A machine-learned model estimated all of the following values to approximate the stated functional; they are not calculations or measurements. Some random noise has been added.

Next is a film of Au(001) on B-ended NbB2(0001) (aluminium diboride structure) with O at an areal density of 14.0 nm^-2 at the interface (remark: this method has passed no lab check, and failed one on pairs that react), where ML-r2SCAN+rVV10 puts the relaxed interfacial work of separation at about 0.54 J/m2.
ML-r2SCAN puts the work of separation (relaxed separated slabs minus the joined interface, per unit area, with the impurity on its preferred side) for the Sb(0001)/FeB-type TiSi(210) interface with F at 1.00 monolayer coverage (remark: not checked against measurements) at about 0.12 J/m².
Our ML-r2SCAN+rVV10 estimate of the relaxed adhesion energy (work per area to split the interface, minimized over which surface keeps the impurity) for S-ended 211 MAX-type Ti2SC(0001) coated with W(110), with C at a dose of 1.0e15 cm^-2 at the boundary (remark: this method has passed no lab check, and failed one on pairs that react) is 1.4 J/m².
Based on ML-r2SCAN+rVV10, the work of separation (relaxed separated slabs minus the joined interface, per unit area, with the impurity on its preferred side) for an overlayer of Pt(111) on LaInO3(001) (orthorhombic perovskite structure) with Cr at a dose of 1.1e15 cm^-2 at the buried interface (remark: this method failed a lab check: a work of adhesion's change between two substrates) is estimated at 2.6 J/m2.
The ML-r2SCAN+rVV10 prediction for the relaxed adhesion energy (work per area to split the interface, minimized over which surface keeps the impurity) of Tl(0001)/Mo2C(110) (ζ-Fe2N structure) with 10.9 S atoms per square nanometre between film and substrate (remark: this method has passed no lab check, and failed one on pairs that react) is 1.0 J/m².
Within the ML-r2SCAN approximation, the work of separation (relaxed separated slabs minus the joined interface, per unit area, with the impurity on its preferred side) for an interface holding B at 1/4 monolayer coverage between Cd(0001) and Al-ended Ti2AlN(0001) (211 MAX structure) (remark: not checked against measurements) takes the value 0.6 J/m2.
Our ML-r2SCAN+rVV10 estimate of the work of separation for an overlayer of Pt(001) on fluorite-type SrF2(111) with 2.6 atoms/nm² of O at the buried interface (remark: this method failed a lab check: a work of adhesion's change between two substrates) is 0.8 J/m².
At the ML-r2SCAN level, the relaxed work of adhesion for Ti-ended Mn5Si3-type Ti5Si3(10-11) covered first with H at an areal density of 6.6 nm^-2 and then with Pb(111) (remark: not checked against measurements) is 0.8 J/m².
ML-r2SCAN puts the interfacial work of separation for CuAl2-type Ni2B(101) covered first with a sheet density of 1.4e15 N atoms per cm² and then with Sn(100) (remark: not checked against measurements) at 0.5 J/m².
For the relaxed work of separation (cost per unit area of detaching the film, with the impurity on the more favourable face) for an interface holding C at 1.06 monolayer coverage between La(111) and TiN(001) (rock salt structure) (remark: not checked against measurements), the ML-r2SCAN value is 0.2 J/m².
The ML-r2SCAN functional places the relaxed interfacial work of separation for the Sb(0001)/TiSi2(111) (C54 structure) interface with B at an areal density of 8.0 nm^-2 (remark: not checked against measurements) at about 0.5 J/m2.
The ML-r2SCAN value of the impurity-modified work of separation for In(101) in contact with C40-type TaSi2(11-21) across an interface containing C at a dose of 6.9e14 cm^-2 (remark: not checked against measurements) is 1.30 J/m2.
